Neural-network predictions for possibly hypothetical materials:

| Compound | Symmetry | System | Method | Result |
|---|---|---|---|---|
| tetragonal Y21Ta5Tl21N20 (yttrium tantalum thallium nitride) | P-4m2, No. 115 | - | ML-r²SCAN | ε2^inter(1.5 eV) 18.4 |
| trigonal Cu2YCrO4 (copper yttrium chromium oxide) | P-3m1, No. 164 | at 300 K | ML-r²SCAN+U | heat-capacity-weighted mean anharmonic linewidth relative to frequency (%) 1.50 |